## BiLi2Mg (Fm-3m, no. 225)
ML-r²SCAN+rVV10 results
predicted band gap: 0.00 eV

## GeNi3O10SiSn3 (P-1, no. 2)
ML-DFT (r2SCAN) results
predicted band gap: 1.65 eV